Estimates, from a fitted model

# ML-estimated average atomic volume [Å³ per atom]; ML-estimated energy of formation [eV per atom]
CsPaS₃ is 28.8, -1.8
Na₃PuTaCl₁₂ is 27.0, -1.9
Na₃UO₂F₅ is 13.97, -3.1
Fmmm K2UPt3S6 is 23.5, -1.0
Th₇In₃ is 30.7, -0.31
Np₄Fe₆Ni₉O₂₈ is 10.78, -2.0
U₀.₉₄B₀.₀₆IrS₃ is 19.14, -1.1
U₂CAs₂H₂O₁₄ is 14.20, -2.1